amorphous AlSiON (29.6 at.% Al, 12.1 at.% Si, 37.9 at.% O and 20.4 at.% N) / an ML model of a learned potential / ρ 2.90 g/cm³